| formula | symmetry | method | largest shear d [pC/N] |
|---|---|---|---|
| Sc(H2AsO4)3 | R3c | ML-r²SCAN | 12.2 |
| monoclinic As1 Ge1 P1 Zn1 | Cc | ML-r²SCAN | 2.28 |
| orthorhombic Bi1 C4 N4 Rb1 Se4 | P2_12_12 | ML-r²SCAN | 12.4 |
| Y3WO6(BO3) | P63 | ML-r²SCAN | 9.1 |
| C16H11NOS | Cc | ML-r²SCAN | 10.2 |
| cubic Be3 Cl2 S2 | I2_13 | ML-r2SCAN+rVV10 and r2SCAN | 2.85 |
| orthorhombic Cr1 O3 | P2_12_12_1 | ML-r²SCAN | 13.2 |
| tetragonal Al2 Au4 In1 Na1 S8 | I-4 | ML-r²SCAN | 30.9 |
| trigonal Ga1 La1 Mo1 O6 | P312 | ML-r²SCAN | 23.1 |
| AgHoS2 | I-42d | ML-r2SCAN and HSE06 | 13.4 |
| tetragonal Cu1 O6 Si1 W1 | P4_2nm | ML-r²SCAN | 4.8 |
| monoclinic Ga3 Mg1 O9 | Cc | ML-r2SCAN+U and HSE06 | 11.6 |
| CaY2O(BO3)2 | R32 | ML-r²SCAN | 15.7 |
| orthorhombic Ba1 F6 Se1 | Fdd2 | ML-r²SCAN | 23.9 |
| orthorhombic Cu2 F8 Zr1 | I222 | ML-r2SCAN and HSE06 | 2.78 |
| tetragonal Ge1 Mn2 O4 | I-42d | ML-r²SCAN | 12.1 |
| ZrCr2O8 | Pm | ML-r²SCAN | 9.9 |
| monoclinic ordered Mg0.5Cd0.5Te | Cm | ML-r2SCAN+rVV10 and r2SCAN | 6.9 |
| monoclinic Fe1 Nb3 O7 | P2_1 | ML-r2SCAN+U and PBEsol+U | 10.8 |
| orthorhombic Ge6H5C3N3 | Aea2 | ML-r²SCAN | 5.8 |
| monoclinic Cu2 Mg3 O6 Sr1 | Cm | ML-r2SCAN and HSE06 | 9.8 |
| monoclinic Ba2 La2 O7 Si1 | P2_1 | ML-r²SCAN | 8.3 |
| CaZnS2 | P3 | ML-r2SCAN+U and HSE06 | 39 |
| rhombohedral Be2 Ho4 O10 Ra3 S1 | R32 | ML-r²SCAN | 6.4 |